# Estimates from a network trained on simulations for materials that may not exist

Q: What does ML-r2SCAN+U give for a (110)-oriented surface of Ba2TaMoO6 (No. 225) (from the bulk band edges)?
A: The ionisation energy is 4.63 eV.

Task: estimate the ML-HSE06 result for the (001) surface of Mg2(BF4)F3 (Pnma) (from the bulk band edges).
Answer: ionisation energy 11.35 eV

Task: estimate the ML-r2SCAN result for a (100)-oriented surface of Ra2CrO5 (No. 12) (from the bulk band edges).
Answer: ionisation energy 5.10 eV

Q: What does ML-HSE06 give for a (110)-oriented surface of NiSe2O5 (No. 60) (from the bulk band edges)?
A: The ionisation energy is 7.37 eV.

Q: What does ML-r2SCAN give for the (01-12) surface of SrGeF6 (R-3) (from the bulk band edges)?
A: The ionisation energy is 10.08 eV.

Task: estimate the ML-HSE06 result for a (100)-oriented surface of SrSi2P2 (No. 11) (from the bulk band edges).
Answer: ionisation energy 4.04 eV

Task: estimate the ML-r2SCAN result for a (10-14)-oriented surface of Na8ZrO6 (No. 148) (from the bulk band edges).
Answer: ionisation energy 3.42 eV

Task: estimate the ML-HSE06 result for a (20-1)-oriented surface of NbF4 (No. 14) (from the bulk band edges).
Answer: ionisation energy 7.36 eV

Q: What does ML-HSE06 give for a (110)-oriented surface of NdLuSc2O6 (No. 31) (from the bulk band edges) (remark: 4f levels left out)?
A: The ionisation energy is 6.39 eV.

Task: estimate the ML-r2SCAN+U result for a (10-1)-oriented surface of InPoI4 (No. 14) (from the bulk band edges).
Answer: ionisation energy 6.16 eV

Q: What does ML-r2SCAN+rVV10 give for a (0001)-oriented surface of Bi2Te2Se (No. 166) (from the bulk band edges)?
A: The ionisation energy is 5.21 eV.

Task: estimate the ML-HSE06 result for a (10-10)-oriented surface of TiO2 (No. 194) (from the bulk band edges).
Answer: ionisation energy 7.94 eV

Task: estimate the ML-r2SCAN+rVV10 result for the (101) surface of RbPdVS4 (I4/mcm) (from the bulk band edges).
Answer: ionisation energy 5.20 eV

Task: estimate the ML-r2SCAN result for a (011)-oriented surface of Gd2Hf2PbO8 (No. 14) (from the bulk band edges).
Answer: ionisation energy 5.64 eV

Q: What does ML-r2SCAN+rVV10 give for a (100)-oriented surface of Mg3In4Ga2Se12 (No. 1) (from the bulk band edges)?
A: The ionisation energy is 6.56 eV.

Q: What does ML-HSE06 give for a (110)-oriented surface of C2H16B9N (No. 4) (from the bulk band edges)?
A: The ionisation energy is 7.37 eV.

Task: estimate the ML-r2SCAN+rVV10 result for a (001)-oriented surface of MgSiF6·6H2O (No. 14) (from the bulk band edges).
Answer: ionisation energy 8.12 eV

Q: What does ML-HSE06 give for the (10-11) surface of Mg2Al3MoS8 (R-3m) (from the bulk band edges)?
A: The ionisation energy is 6.02 eV.

Task: estimate the ML-HSE06 result for the (102) surface of YEr2Ru3O12 (Pnma) (from the bulk band edges) (remark: 4f levels left out).
Answer: ionisation energy 6.92 eV

Task: estimate the ML-r2SCAN+rVV10 result for a (10-1)-oriented surface of LuHf3H4NO9 (No. 14) (from the bulk band edges).
Answer: ionisation energy 6.35 eV

Q: What does ML-r2SCAN give for a (100)-oriented surface of In2WN4 (No. 51) (from the bulk band edges)?
A: The ionisation energy is 5.65 eV.

Task: estimate the ML-HSE06 result for the (0001) surface of CrIrSe3 (R-3) (from the bulk band edges).
Answer: ionisation energy 5.32 eV

Task: estimate the ML-r2SCAN result for a (10-1)-oriented surface of CeHo3S6 (No. 11) (from the bulk band edges) (remark: 4f levels left out).
Answer: ionisation energy 4.74 eV

Q: What does ML-r2SCAN give for a (11-20)-oriented surface of Pb2ZrTiO6 (No. 160) (from the bulk band edges)?
A: The ionisation energy is 5.45 eV.